# Surrogate-model predictions for possibly hypothetical materials

At the ML-vdW-DF-cx level, trigonal TiTe2 (space group #164) shows a predicted band gap of 0.00 eV.
At the ML-RPBE level, the cubic MnGe7(111) surface (space group #225) shows an adsorption energy of CO by RPBE of -0.42 eV.
According to ML-HSE06 with spin–orbit coupling, GaAs/In0.25Al0.5Ga0.25As0.875P0.125 on In0.25Ga0.75As(001) (remark: this method failed a lab check) has a hole barrier from the first layer into the second of 0.38 eV.
According to ML-r2SCAN, the (001) surface of Zr6AgPd2 (space group Fmmm) has a work function of 4.20 eV.
According to ML-r2SCAN, Au5Al2Bi (space group Immm) has a plasma frequency of 6.01 eV.
According to ML-r²SCAN+rVV10, a hexagonal Na3P (0001)/hexagonal Nb3S4 (10-10) stack (remark: this method failed a lab check) has a work of separation of 1.18 J/m².
According to ML-r2SCAN, the orthorhombic Ca2Ni2O5(041) surface (space group #55) has a work function of 5.11 eV.
According to ML-r²SCAN+rVV10, orthorhombic Cs2ZnV2O7 (space group #34) has a shear modulus of 16.1 GPa.
At the ML-r²SCAN+rVV10 on a learned potential's paths level, Cs vacancy (V_Cs) diffusion in monoclinic CsAsTe2 (space group #14) (ion charge: 3, path: the easiest) shows a migration barrier of 0.44 eV.
According to ML-r2SCAN, Fe0.47P0.23Co0.2Zr0.1 glass (remark: a learned potential made the glass; the modulus is about 15% above a fully relaxed glass's) has a Young's modulus of 149 GPa.
According to ML-r²SCAN+rVV10 with HSE06 band edges, Pm-3n Nb3Ge(111) on Im-3 IrAs3(110), fit 3 (remark: this method failed a lab check) has an electron barrier of 0.97 eV.
At the ML-r2SCAN level, tetragonal Li2CN2 (space group #139) shows an electronic permittivity by r2SCAN of 2.64.
At the ML-r2SCAN level, monoclinic LaAuZnSe3 (space group #11) (remark: without LO-TO splitting) shows a highest zone-center phonon of 211 cm-1.
At the ML-r²SCAN+rVV10 level, the trigonal CdRhNpO6(0001) surface (space group #163) shows an ionization potential of 6.42 eV.
According to an ML model of the study of a defect (r²SCAN, against HSE06's band edges, with one trapped carrier's self-interaction removed), interstitial Ni in Mg2C3 (space group Pnnm) (remark: further charges may be stable) has a defect's formation energy in mid-gap, under the growth that favours it of 3.12 eV.
According to ML-HSE06 with spin–orbit coupling, the GaAs/Hg0.1875Mg0.8125Se interface, strained to In0.8125Ga0.1875P (001) (remark: this method failed a lab check) has a hole barrier from the first layer into the second of 1.31 eV.
At the ML-r²SCAN+U level, orthorhombic Zn2FeSbO6 (space group #24) (remark: without LO-TO splitting) shows a highest zone-center phonon of 718 cm-1.
According to ML-r²SCAN+rVV10 with HSE06 band edges, cubic BaSe (100) on a monoclinic As2Te3 (001) substrate has a valence offset (film less substrate) of -0.66 eV.
According to ML-r²SCAN+rVV10, amorphous Hf0.49Si0.28P0.14W0.09Ox (remark: a learned potential made the glass) has a density of 5.67 g/cm³.
At the ML-HSE06 level, orthorhombic FrSeH (space group #52) shows a formation energy of -0.71 eV/atom.
According to ML-r²SCAN+rVV10, monoclinic Na2PuCl6 (space group #11) has an electron effective mass of 21.5 m_e.
At the ML-HSE06 level, rhombohedral Ba2GaSe6 (space group #148) shows a predicted band gap of 0.89 eV.
According to ML-r2SCAN, EuSi2 on Si(111), with segregated C has an interface energy of 0.90 J/m².
According to ML-r2SCAN, the rhombohedral ZrV15In2Bi2Se25(0001) surface (space group #160) has a surface energy of 0.31 J/m2.
At the ML-r2SCAN level, Co3Zr on top of a-HfSiO4 (remark: a learned potential made the glass; this method failed a lab check) shows an effective work function of 4.07 eV.
At the ML-r2SCAN level, the orthorhombic Zr3Ta12Co2Si7(100) surface (space group #42) shows a work function of 4.35 eV.
At the ML-HSEsol level, trigonal AuCa3Mg5P5S (space group #156) shows a predicted band gap of 1.44 eV.
According to ML-r2SCAN, monoclinic BaYO(BO3) (space group #5) (at 300 K) has an isotopically pure lattice thermal conductivity of 1.89 W/(m K).
According to ML-HSE06, Al substituting for Si in orthorhombic SiSeS (space group #65) (remark: further charges may be stable) has a transition level above valence band (0/-1) of 0.71 eV.
According to ML-r2SCAN, the OsB2/BP (110) interface has an interface energy of 2.17 J/m².
According to ML-HSE06, the monoclinic Fe(TeO4)F(10-1) surface (space group #15) (from the bulk band edges) has an ionization potential of 9.81 eV.
At the ML-r²SCAN+rVV10 with HSE06 band edges level, Au substituting for Lu in rhombohedral TlLuTe2 (space group #166) (remark: further charges may be stable) shows a transition level above valence band (0/-1) of 0.00 eV.